Machine-learning estimates, not calculations

tetragonal Co2B(101)/bct In(001) junction by surrogate r2SCAN+rVV10 => interfacial work of separation 2.52 J/m2